platinum indium selenide PtInSe (space group P4/nmm); ML-r²SCAN; lowest plasmon energy ħω_pl 16 eV
Ir-Ga-Al compound Ir4Ga3Al (space group Im-3m); ML-r²SCAN; lowest plasmon energy ħω_pl 21 eV
F2Pt3CuAs4 (space group P-4m2); ML-r²SCAN; lowest plasmon energy ħω_pl 16 eV
Yb2InGa8Tc4Pd2 (space group Cm); ML-r²SCAN; lowest plasmon energy ħω_pl 16 eV
titanium molybdenum carbide Ti3Mo4C7 (space group R-3m); ML-r²SCAN; lowest plasmon energy ħω_pl 17 eV
Y3Sc3Sb2Pd24 (space group R3m); ML-r²SCAN; lowest plasmon energy ħω_pl 10 eV
Zr-Cu-Ga compound Zr3CuGa3 (space group Cmcm); ML-r²SCAN; lowest plasmon energy ħω_pl 16 eV
UPTl (space group I4/mmm); ML-r²SCAN; lowest plasmon energy ħω_pl 14 eV